README: all listed values are machine-learned estimates of what the stated method would give and should not be cited as calculations or measurements. Some random noise has been added.

With the ML-estimated HSE06 functional, the binding energy (separated minus paired, all defects neutral) for the 1NN complex of a single S atom replacing Se with Te occupying one Se site in ZnSe (F-43m) works out to 0.32 eV.
System: a complex of the Pd interstitial and substitutional Br on the Si site at nearest-neighbour separation in SiGe (F-43m); functional: ML-estimated HSE06; defect binding energy (pair and separate parts all uncharged, positive means bound): 1.4 eV.
Density functional theory with ML-estimated HSE06 puts the neutral-pair binding energy (positive when the pair is more stable than its separate neutral parts) for a pair of adjacent defects in Ge (Fd-3m) comprising one O atom in an interstitial position and one Se atom in place of a host Ge atom at 0.8 eV.
Modelling Sn on the Si sublattice at the interface between Hf3Si2 (U3Si2 type) and Si(111) (remark: an idealized interface) with ML-estimated r2SCAN, one finds that the segregation energy (dopant energy at the best interface site minus that inside the semiconductor) is -0.85 eV.
Entry for interstitial vanadium at the plane of contact between IrGe (MnP type) and Ge(110) (remark: an idealized interface): ML-estimated r2SCAN segregation energy (negative when the best interface site is more stable than a site inside the semiconductor) = -3.11 eV.
At the ML-estimated r2SCAN level, the relaxed separation work (lower of the values for leaving the impurity on the film or on the substrate) for an interface holding C at 1/2 monolayer coverage between Mo(110) and ZrO2(210) (polar orthorhombic hafnia structure) (remark: not checked against measurements) is 1.08 J/m².
For the Os(0001)/ZrO2-ended BaZrO3(001) (cubic perovskite structure) interface after the addition of 12.3 atoms of Cl per square nanometre (remark: not checked against measurements), the impurity-modified work of separation at the ML-estimated r2SCAN level of theory is 0.29 J/m2.
In the ML-estimated r2SCAN description of interstitial W placed at the Sr5Ge3-on-SiGe(001) interface (remark: an idealized interface), the segregation energy is -1.19 eV.
The ML-estimated HSE06 pair binding strength (energy by which the neutral pair lies below its separate neutral constituents) for the Cl interstitial and one Cd atom in place of a host Ge atom side by side in germanium is about 1.3 eV.
With exchange and correlation described by ML-estimated HSE06, the neutral complex binding energy for one Co atom in place of a host In atom paired with substitutional Bi on the In site at nearest-neighbour distance in InP (F-43m) is about 0.9 eV.
In this work, the relaxed film-substrate work of separation for the interface between TiAl(101) and rhombohedral trifluoride-type AlF3(01-12) containing F at an areal density of 3.5 nm^-2 (remark: this method failed a lab check: a work of adhesion's change between two substrates) at the ML-estimated r2SCAN+rVV10 level is 0.7 J/m2.
Going by ML-estimated r2SCAN, the best-site segregation energy for the Sn_Ge substitutional defect in the interfacial region of Sb/Ge(001) (remark: an idealized interface) should be -0.3 eV.
The predicted relaxed work of separation (cost per unit area of detaching the film, with the impurity on the more favourable face) for an overlayer of Ga(010) on rutile-type MgF2(100) with 7.1 atoms/nm² of Mg at the buried interface (remark: not checked against measurements), using ML-estimated r2SCAN, is 0.5 J/m².
With ML-estimated r2SCAN+rVV10, the work of separation after relaxation for a film of W(110) on Mo-ended CuAl2-type Mo2B(001) with an amount of P equivalent to 0.89 ML at the interface (remark: this method has passed no lab check, and failed one on pairs that react) is 3.6 J/m².
With the ML-estimated HSE06 functional, the binding energy for the first-neighbour pair formed by Li occupying one Si site and the Mn interstitial in silicon (remark: all defects neutral) works out to 2.51 eV.
The entry for a single O interstitial at the In (body-centred tetragonal)/SiGe(001) interface (remark: an idealized interface) records the ML-estimated r2SCAN interfacial segregation energy (energy at the preferred interface site, taking the semiconductor interior as zero) as -0.6 eV.
